- SiTeSe glass (atomic ratio Si:Te:Se = 21:68:11): ML-r2SCAN+D3 (remark: a learned potential made the glass) estimated Eg excluding tail states 1.21 eV
- amorphous Sb40Al36Ta24 oxide: ML-r²SCAN (remark: a learned potential made the glass) estimated Eg including tail states 3.19 eV